triclinic RbKSeSO5 (P-1) by ML-r²SCAN shifted to the HSE06 gap → direct absorption coefficient at 589 nm 0.0 per μm
V15SbSi8O56 (R3) by ML-r²SCAN+U shifted to the HSE06 gap → direct absorption coefficient at 589 nm 0.0 per μm
triclinic C11H12ClY3O (P-1) by ML-r²SCAN+rVV10 shifted to the HSE06 gap → direct absorption coefficient at 589 nm 0.0 per μm
monoclinic MnPb2O4 (C2/c) by ML-r²SCAN shifted to the HSE06 gap → direct absorption coefficient at 589 nm 0.1 per μm
monoclinic Bi3AsSe6 (P2_1/m) by ML-r²SCAN+rVV10 shifted to the HSE06 gap → direct absorption coefficient at 589 nm 28.1 per μm
triclinic VK2As2S (P-1) by ML-r²SCAN+rVV10 shifted to the HSE06 gap → direct absorption coefficient at 589 nm 14.9 per μm
triclinic V2CdF12 (P1) by ML-r²SCAN+rVV10 shifted to the HSE06 gap → direct absorption coefficient at 589 nm 0.0 per μm
tetragonal BiAgGeO4 (I-4) by ML-r²SCAN shifted to the HSE06 gap → direct absorption coefficient at 589 nm 0.0 per μm
RaSr2As2 (R-3m) by ML-r²SCAN+rVV10 shifted to the HSE06 gap → direct absorption coefficient at 589 nm 1.4 per μm
orthorhombic MgY2Se4 (Pnma) by ML-r²SCAN+rVV10 shifted to the HSE06 gap → direct absorption coefficient at 589 nm 0.0 per μm
C14H16MgN8O10 (P-1) by ML-r²SCAN+rVV10 shifted to the HSE06 gap → direct absorption coefficient at 589 nm 0.0 per μm
SrCaMg3Te5 (I4/mmm) by ML-r²SCAN+rVV10 shifted to the HSE06 gap → direct absorption coefficient at 589 nm 0.1 per μm
monoclinic B20H30O (C2) by ML-r²SCAN+rVV10 shifted to the HSE06 gap → direct absorption coefficient at 589 nm 0.0 per μm
BaSr10CaSb8 (C2/m) by ML-r²SCAN+rVV10 shifted to the HSE06 gap → direct absorption coefficient at 589 nm 15.3 per μm
orthorhombic BaH2TeO2F4 (Pmn2_1) by ML-r²SCAN shifted to the HSE06 gap → direct absorption coefficient at 589 nm 0.0 per μm
HgZnS2 (Cm) by ML-r²SCAN shifted to the HSE06 gap → direct absorption coefficient at 589 nm 5.3 per μm
triclinic C6H18Cl3InO3S3 (P-1) by ML-r²SCAN+rVV10 shifted to the HSE06 gap → direct absorption coefficient at 589 nm 0.0 per μm
RaSrGa4O8 (Imm2) by ML-r²SCAN shifted to the HSE06 gap → direct absorption coefficient at 589 nm 0.0 per μm
SrPbI4 (C2/m) by ML-r²SCAN+rVV10 shifted to the HSE06 gap → direct absorption coefficient at 589 nm 0.0 per μm
HgZn7Te8 (F-43m) by ML-r²SCAN+rVV10 shifted to the HSE06 gap → direct absorption coefficient at 589 nm 2.1 per μm
Cs2TiF4H2 (C2/m) by ML-r²SCAN+rVV10 shifted to the HSE06 gap → direct absorption coefficient at 589 nm 0.0 per μm
GaPoCl (Pnnm) by ML-r²SCAN+rVV10 shifted to the HSE06 gap → direct absorption coefficient at 589 nm 0.4 per μm
monoclinic Ba2Po2O5 (Pm) by ML-r²SCAN shifted to the HSE06 gap → direct absorption coefficient at 589 nm 8.2 per μm
trigonal Eu2I3Br (P3m1) by ML-r²SCAN+rVV10 shifted to the HSE06 gap → direct absorption coefficient at 589 nm 0.0 per μm